Values estimated by a neural network for materials that may not exist (not calculations):

With ML-r2SCAN, we obtain for a (001)-oriented surface of CsGeSb (space group Pnma) an ionization energy of 3.44 eV.